Estimates from a network trained on simulations for possibly hypothetical materials.

Formula  Symmetry  Method  Mean electron mass [electron masses]
SrCr2S4  Imma  ML-r²SCAN  0.89